Al0.375Ga0.625As/GaAs0.0625P0.9375 on GaAs0.75P0.25(001) by ML-HSE06+SOC (remark: this method failed a lab check) => conduction band offset (GaAs₀.₀₆₂₅P₀.₉₃₇₅ relative to Al₀.₃₇₅Ga₀.₆₂₅As) -0.24 eV